These calculated values have been blurred a little, so none is exact

1. monoclinic HfO2 [P21/c, #14], complex of Ba replacing Hf and Ba replacing Hf (BaHf–BaHf): approximate HSE06 (remark: the host may rearrange around Ba_Hf(0)) E_bind (positive if bound) for Ba_{Hf}^× + Ba_{Hf}^× ⇌ (Ba_{Hf}-Ba_{Hf})^× 2.04 eV